Estimated by a model fitted to DFT

Task: estimate the ML-predicted HSE06 result for palladium in place of one silicon atom paired with a chromium interstitial in silicon.
Answer: binding energy of the neutral pair 1.64 eV

Q: What does ML-predicted HSE06 give for Cd at a Ga site next to a Sb_Ga substitution in wurtzite GaN (P63mc)?
A: The neutral complex dissociation energy is 3.64 eV.

Task: estimate the ML-estimated HSE06 result for a nearest-neighbor pair of substitutional O on the Hf sublattice and substitutional Lu on the Hf sublattice in o-HfO2 (Pca21).
Answer: fixed-charge binding energy for Lu_Hf(-1) + O_Hf(+2) → Lu_Hf–O_Hf(+1) 0.84 eV

Q: What does estimated HSE06 give for a S_O substitution beside a boron atom occupying a tin site in rutile SnO2?
A: The binding energy of the complex formed via B_Sn(-1) + S_O(+2) → B_Sn–S_O(+1) is 2.54 eV.

Task: estimate the ML-predicted HSE06 result for a Cu atom at an interstitial site beside a Zn vacancy in wurtzite ZnO.
Answer: pair binding energy (v_Zn(-1) + Cu_i(+1) → v_Zn–Cu_i(0)) 3.46 eV

Q: What does surrogate HSE06 give for a Mo_Si substitution next to substitutional Zr on the C sublattice in 4H-SiC (P63mc)?
A: The binding energy for Mo_Si(+2) + Zr_C(+1) → Mo_Si–Zr_C(+3) is 0.51 eV.

Q: What does ML-HSE06 give for the Mg_Ga-Y_Zn pair in InGaZnO4 (P2/m) (an ordered alloy)?
A: The energy lowering upon pairing, Mg_Ga(-1) + Y_Zn(+1) → Mg_Ga–Y_Zn(0) is 0.41 eV.

Q: What does ML-estimated HSE06 give for the 1NN complex of a single Sn atom replacing Zr with one Ga atom in place of a host Zr atom in monoclinic ZrO2?
A: The equilibrium binding energy at mid-gap is 0.17 eV.

Task: estimate the ML-HSE06 result for a complex of a V_O vacancy and a Na atom at an interstitial site in α-quartz SiO2 (P3221).
Answer: binding energy (positive if they attract) (between neutral defects) 1.35 eV

Q: What does ML-predicted HSE06 give for the In_Ga-La_Ga pair in β-Ga2O3 (C2/m)?
A: The equilibrium binding energy at the conduction band's bottom is -0.01 eV.

Q: What does estimated HSE06 give for the first-neighbour pair formed by the Li_i defect and a single Ge atom replacing In in bixbyite In2O3?
A: The association energy for Ge_In(+1) + Li_i(+1) → Ge_In–Li_i(+2) is -0.17 eV.

Task: estimate the estimated HSE06 result for a Co_i interstitial beside As on the N site in wurtzite AlN (P63mc).
Answer: binding energy (positive if they attract) (Fermi level at mid-gap) 0.3 eV

Task: estimate the ML-estimated HSE06 result for substitutional Ga on the Si site next to substitutional C on the N site in beta-Si3N4.
Answer: binding energy (Fermi level at mid-gap) -0.88 eV

Q: What does surrogate HSE06 give for Na at a site normally held by Ga and a single In atom replacing Ga side by side in zinc-blende GaAs (F-43m)?
A: The binding energy, neutral complex from neutral partners is 0.06 eV.

Task: estimate the ML-predicted HSE06 result for Mn on the La site beside a C_La substitution in hexagonal La2O3.
Answer: binding energy (positive if they attract) (C_La(+1) + Mn_La(-1) → C_La–Mn_La(0)) 0.67 eV

Task: estimate the ML-estimated HSE06 result for O at a S site next to substitutional Sn on the Mo sublattice in bulk 2H-MoS2.
Answer: binding energy (positive if they attract) (O_S(0) + Sn_Mo(-2) → O_S–Sn_Mo(-2)) 0.29 eV

Q: What does surrogate hybrid DFT (HSE06) give for a defect pair of a silicon substitutional and vanadium at an interstitial site in C (Fd3̄m)?
A: The association energy (positive if bound) for Fermi energy at the conduction band edge is 1.14 eV.

Q: What does estimated HSE06 give for a nearest-neighbor pair of a Fe_i interstitial and Fe substituting for Al in α-Al2O3 (R-3c)?
A: The binding energy (positive if they attract) (Fe_Al(0) + Fe_i(+2) → Fe_Al–Fe_i(+2)) is 0.49 eV.

Task: estimate the ML-predicted HSE06 result for Cl replacing an As atom beside Al in place of one Ga atom in CuAu-I ordered InGaAs2 (P-4m2) (an ordered alloy).
Answer: binding energy (positive if they attract) (Al_Ga(0) + Cl_As(+2) → Al_Ga–Cl_As(+2)) 0.13 eV

Task: estimate the surrogate HSE06 result for the nearest-neighbour pair of the Mn_Ti substitutional defect and a single C atom replacing O in tetragonal SrTiO3 (I4/mcm).
Answer: binding energy of the -3 complex 0.07 eV

Q: What does surrogate HSE06 give for a complex of a Mg_Al substitution and tin on the lanthanum site in rhombohedral LaAlO3?
A: The binding energy with the Fermi level at the valence band's top is 0.37 eV.

Q: What does estimated HSE06 give for the Zn monovacancy adjacent to one Lu atom in place of a host Zn atom in sphalerite ZnTe?
A: The binding energy when E_F lies at the valence band's top is 0.42 eV.

Q: What does ML-estimated HSE06 give for substitutional Ta on the Hf site next to an interstitial C atom in HfZrO4 (Pc) (an ordered alloy)?
A: The binding energy (positive if they attract) (Ta_Hf(+1) + C_i(0) → Ta_Hf–C_i(+1)) is 0.46 eV.

Task: estimate the ML-HSE06 result for Zn on Ge's site next to a vacancy of Ge in germanium.
Answer: energy released by the reaction Zn_Ge(-2) + v_Ge(-1) → Zn_Ge–v_Ge(-3) 0.52 eV

Q: What does ML-estimated HSE06 give for one Hf atom in place of a host In atom in the first coordination shell of one N atom in place of a host P atom in zinc-blende InP?
A: The binding energy for Hf_In(+1) + N_P(0) → Hf_In–N_P(+1) is 0.05 eV.

Q: What does ML-estimated HSE06 give for a N_O substitution paired with tin on the titanium site in anatase TiO2?
A: The equilibrium binding energy at mid-gap is 0.16 eV.

Q: What does ML-predicted HSE06 give for a nearest-neighbor pair of a P atom occupying an O site and Fe substituting for Si in hafnon (HfSiO4)?
A: The pair binding energy (Fe_Si(-1) + P_O(+3) → Fe_Si–P_O(+2)) is 3.39 eV.

Task: estimate the estimated HSE06 result for a nearest-neighbor pair of Se replacing an As atom and substitutional Ge on the Al sublattice in zinc-blende AlAs.
Answer: binding energy, neutral complex from neutral partners 0.33 eV

Q: What does estimated HSE06 give for the Fe_Be substitutional defect and B occupying one Be site on neighbouring sites in wurtzite BeO?
A: The defect-pair binding energy for B_Be(+1) + Fe_Be(+1) → B_Be–Fe_Be(+2) is -0.56 eV.